Surrogate-model predictions

[surrogate r²SCAN+rVV10] Hf3AlN(021) on hexagonal NbN(10-10): work of separation = 4 J/m²
[surrogate r²SCAN+rVV10] Pm(0001) on Ti5Al2C3(0001): work of separation = 2.9 J/m²
[surrogate r²SCAN+rVV10] HfTe2(0001) on Ir2P(110): work of separation = 0.9 J/m²
[surrogate r²SCAN+rVV10] Al(111) on PtSb(10-11): work of separation = 2.6 J/m²